compound & theory & remark & Schottky barrier height for electrons [eV] \\
\hline
monoclinic Pd$_{7}$Se$_{2}$(001)/monoclinic ZrO$_{2}$(110) stack & ML-r2SCAN+rVV10 with HSE06 band edges & this method failed a lab check & 2.3 \\
cubic LiZn(111)/orthorhombic K$_{2}$S$_{3}$(010) stack & ML-r2SCAN+rVV10 with HSE06 band edges & this method failed a lab check & 0.4 \\